Estimated by a model fitted to DFT

formula & functional & remark & work of separation [J/m²] \\
\hline
interface between Ca(111) and SnO$_{2}$(101) & estimated r2SCAN+rVV10 & this method failed a lab check: a work of adhesion's change between two substrates & 4.07 \\
Ta$_{2}$GaC(0001) (P6$_{3}$/mmc)/GaAs(111)A (F$\bar{4}$3m) stack & estimated r2SCAN+rVV10 & this method failed a lab check: work of separation & 2.82 \\
Fm-3m VN(100) on Pnnm CaCl2(100) & estimated r2SCAN+rVV10 & this method failed a lab check: work of separation & 0.26 \\
P63/mmc TiSe(10-10) on Fd-3m Si(111) & estimated r2SCAN+rVV10 & this method failed a lab check: work of separation & 1.55 \\
YB$_{6}$(110) (Pm$\bar{3}$m)/KBr(110) (Fm$\bar{3}$m) stack & estimated r2SCAN+rVV10 & this method failed a lab check: work of separation & 0.58 \\
AlF$_{3}$(01$\bar{1}$2) (R$\bar{3}$c)/LiZnN(110) (F$\bar{4}$3m) stack & estimated r2SCAN+rVV10 & - & 0.92 \\
PtF$_{4}$(010) (Fdd2)/BeO(0001)B (P6$_{3}$mc) stack & estimated r2SCAN+rVV10 & - & 1.22 \\
LaMg$_{3}$(110) (Fm$\bar{3}$m)/K$_{2}$Se$_{3}$(010) (Cmc2$_{1}$) stack & estimated r2SCAN+rVV10 & this method failed a lab check: work of separation & 2.4 \\